Note: every value here is a machine-learned estimate of the named method's result; none was calculated or measured. Some random noise has been added.

As for the Bi(0001)/W-ended tungsten carbide-type WC(0001) stack with N at 6.8 atoms per nm² between the layers (remark: this method has passed no lab check, and failed one on pairs that react), the relaxed film-substrate work of separation with ML-estimated r2SCAN+rVV10 comes out at 0.72 J/m².
For Au occupying one Si site adjacent to the W interstitial in Si (Fd-3m), we find the ML-estimated HSE06 pairing energy (isolated neutral defects minus neutral pair, positive if bound) to be 1.4 eV.
Note that the ML-estimated r2SCAN best-site segregation energy (interface minus semiconductor interior) for Bi substituting for Si placed at the Lu-on-Si(110) interface (remark: an idealized interface) is -1.7 eV.
With exchange and correlation described by ML-estimated r2SCAN, the solute segregation energy (energy with the dopant at its preferred interface site less that with it in the semiconductor) for the Mo interstitial placed at the amorphous Ti0.8Si0.2O2-on-SiGe(001) interface (remark: an idealized interface; a learned potential made the glass) is -0.83 eV.
For the minimum segregation energy (interface minus semiconductor interior, at the most favourable site) for Er5Si3 (Mn5Si3 type) on Ge(001) with B on a host lattice site at the interface (remark: an idealized interface), the ML-estimated r2SCAN value is -0.48 eV.
The neutral-pair binding energy (positive when the pair is more stable than its separate neutral parts) obtained with ML-estimated HSE06 for interstitial H and substitutional Bi on the Ge site side by side in SiGe, ordered as zinc blende (the real alloy is random) is 0.2 eV.
According to ML-estimated r2SCAN+rVV10, the work of adhesion (energy per area to part the interface into relaxed surfaces, leaving the impurity where the energy is lower) for the Cu3Au(111)/CrB-type VB(101) interface after the addition of O at a dose of 8.9e14 cm^-2 (remark: this method has passed no lab check, and failed one on pairs that react) equals 0.39 J/m².
Q: What is the ML-estimated HSE06 neutral-state binding energy for the S_Ge substitutional defect and substitutional Cd on the Ge site on neighbouring sites in germanium? A: 2.1 eV.
For substitutional Li on the Zr site next to a single Ru interstitial in monoclinic ZrO2, the pair binding strength (energy by which the neutral pair lies below its separate neutral constituents) expected from ML-estimated HSE06 is 5.9 eV.
The ML-estimated r2SCAN prediction for the dopant segregation energy (positive if the dopant prefers the semiconductor interior to every interface site) of Al on a host lattice site at the Pt3In/Si(001) interface (remark: an idealized interface) is -1.5 eV.
The pair binding energy (energy of the isolated neutral defects minus that of the neutral pair) that ML-estimated HSE06 assigns to the Pd-on-Ge substitution and Sc at a site normally held by Ge on neighbouring sites in SiGe (F-43m) is 1.07 eV.
For the Au_i defect at the junction of Ba and SiGe(110) (remark: an idealized interface), the bulk-to-interface transfer energy (dopant energy at the best interface site minus that in the semiconductor) at the ML-estimated r2SCAN level of theory is -3.5 eV.
For a complex of one vacancy and three N on adjoining lattice sites in Ge (Fd-3m) after capturing an extra Mn atom between lattice sites (remark: all defects neutral), the stepwise interstitial binding energy expected from ML-estimated HSE06 is 2.2 eV.
What does ML-estimated HSE06 give for the defect-pair binding energy of Si substituting for O immediately neighbouring P substituting for O in Al2O3 (R-3c) (remark: all defects neutral)? 2.1 eV.
